Estimated by a model fitted to DFT

ZrB₁₂ (110) [Fm3̄m]/NaBr (110) [Fm3̄m] by ML-r²SCAN+rVV10 (remark: this method failed a lab check: work of separation) => work of separation (WoS) 0.68 J m⁻²